VTeS2 [P2/m]
functional: ML-r²SCAN+rVV10
formation energy: -0.70 eV/atom

amorphous Ge21Si12Ga12Te55
functional: ML-r²SCAN+rVV10
remark: a learned potential made the glass
E: 26.2 GPa

cubic Cs2TeCl6(100)/cubic Si(100) interface
functional: ML-r²SCAN+rVV10
remark: this method failed a lab check
ideal work of separation: 0.47 J/m2

Nb3Pb gate electrode on a-ZrO2
functional: ML-DFT (r2SCAN)
remark: a learned potential made the glass; this method failed a lab check
effective work function (EWF): 4.09 eV